Surrogate-model predictions

ML-predicted r2SCAN+rVV10 gives Cmcm KCuO2(110) on P-3m1 HfS2(0001) a work of separation of 0.28 J/m².

ML-predicted r2SCAN+rVV10 predicts that KAuO$_2$ (010)/CaHBr (001) has a work of separation of 0.11 J/m².